Calculated results with some random noise added

MgO (Fm-3m), Li at a Mg site beside B substituting for Mg / approximate HSE06 / E(+1/0) − E_VBM: 0.38 eV
Nb (Im-3m), substitutional Zn on the Nb sublattice diffusing with a Nb vacancy, bcc / approximate r2SCAN / hopping barrier for long-range diffusion (in all three dimensions): 0.79 eV
4H-silicon carbide, pair made of a vanadium substitutional on Si and a Cl substitutional on C / approximate HSE06 hybrid DFT / binding energy (Cl$_{C}^{+2}$ + vanadium$_{Si}^{0}$ → (Cl$_{C}$–vanadium$_{Si}$)$^{+2}$, positive means attraction): 2.24 eV
α-quartz SiO2 (P3221), Si vacancy directly beside Sn occupying one Si site / approximate HSE06 (remark: Sn_Si–v_Si(-1) can rearrange into a lower defect; Sn_Si–v_Si can rearrange into a lower defect) / binding energy (attraction positive) for Sn_Si(0) + v_Si(-1) → Sn_Si–v_Si(-1): 2.71 eV
CdTe, +1 state of interstitial Ti, zinc-blende, unpaired electrons: 3 / approximate r2SCAN (remark: The search reached its limit of time before it had tried every likely hop, so a lower path is likelier than usual) / long-range migration barrier (in all three dimensions): 1.11 eV
rutile SnO2 (P42/mnm), substitutional Ga on the Sn site next to F at a site normally held by O / approximate HSE06 / binding energy with pair and constituents neutral: 2.58 eV
monoclinic ZrO2, Ca at a site normally held by Zr next to substitutional N on the O site / approximate HSE06 (remark: the host may rearrange around Ca_Zr–N_O(0)) / location of ε(+1/0) above the valence band edge: 2.13 eV
fluorite CaF2, F vacancy with a vacancy on the F sublattice as its nearest neighbour / approximate HSE06 / pair binding energy for a Fermi level at mid-gap: -0.77 eV
CuAu-I ordered InGaAs2 (P-4m2), Te on the As sublattice and Be substituting for Ga on neighbouring sites, an ordered alloy / approximate HSE06 / binding energy when E_F lies at mid-gap: 0 eV
diamond, O replacing a C atom paired with a P atom occupying a C site / approximate HSE06 / binding energy (positive if they attract) (O_C(+1) + P_C(+1) → O_C–P_C(+2)): -0.48 eV
α-Al2O3, C at an Al site next to substitutional Y on the Al sublattice / approximate HSE06 (remark: C_Al–Y_Al(-3) can rearrange into a lower defect; C_Al–Y_Al(-3) is lower with its parts further apart; C_Al–Y_Al(-3) has rearranged away from the named sites; C_Al–Y_Al(-4) has rearranged away from the named sites; the host may rearrange around C_Al–Y_Al(-4)) / -3/-4 charge-state transition energy above the VBM: 6.28 eV
beta-Si3N4, nearest-neighbor pair of C at a Si site and an Al atom occupying a Si site / approximate HSE06 / -1/-2 level relative to the VBM: 4.69 eV
wurtzite GaN, first-neighbour pair formed by substitutional F on the N site and H at an interstitial site / approximate HSE06 / complex binding energy with E_F at the conduction band's bottom: 1.48 eV
zinc-blende InP (F-43m), Si_In-H_i complex / approximate HSE06 / binding energy when E_F lies at the valence band's top: 0.08 eV
silicon, interstitial Ni with N occupying one Si site as its nearest neighbour / approximate HSE06 (remark: the host may rearrange around N_Si–Ni_i(0)) / binding energy for all-neutral constituents: 0.26 eV
hexagonal La2O3 (P-3m1), Hf on the La sublattice and Sr on the La sublattice on neighbouring sites / approximate HSE06 / fixed-charge binding energy for Hf_La(+1) + Sr_La(-1) → Hf_La–Sr_La(0): -0.26 eV
Si2N2O (Cmc21), O on the N site beside O on the N site / approximate HSE06 (remark: the host may rearrange around O_N–O_N(-1)) / charge-conserving binding energy for O_N(-1) + O_N(0) → O_N–O_N(-1): 0.88 eV
garnet Y3Al5O12, Pd(i), q = 0 / approximate r2SCAN / rate-limiting migration barrier (in all three dimensions): 0.66 eV
monoclinic HfO2, complex of Mg at a Hf site and a Li interstitial / approximate HSE06 (remark: at or just beyond a band edge in HSE06) / position of the -1/-2 level above the VBM: 6.3 eV
bulk 2H-MoS2, vacancy on the S site beside substitutional Ti on the Mo sublattice / approximate HSE06 / complex binding energy for total charge 0: 0.34 eV
HfZrO4 (Pc), La on Zr's site next to Y on Hf's site, an ordered alloy / approximate HSE06 / binding energy of the complex formed via La_Zr(0) + Y_Hf(0) → La_Zr–Y_Hf(0): 0.93 eV
diamond-cubic Ge (Fd-3m), B on Ge's site next to a vacancy of Ge / approximate HSE06 / -1/-2 charge-state transition energy above the VBM: 0 eV
zinc-blende SiGe, complex of the As_Si substitutional defect and substitutional B on the Si site at nearest-neighbour separation, an ordered alloy / approximate HSE06 (remark: As_Si–B_Si(0) can rearrange into a lower defect; B_Si(-1) can rearrange into a lower defect) / binding energy when E_F lies at the valence band's top: 0.58 eV
β-Ga2O3, substitutional N on the O site paired with substitutional Li on the Ga site at nearest-neighbour distance / approximate HSE06 / -2/-3 ionization level above the VBM: 3.91 eV